Predictions of a model fitted to DFT (not calculations).

ML-r2SCAN+rVV10 predicts that the (11-20) face of CoAsS2O2 (space group #160) has an ionisation energy of 5.97 eV.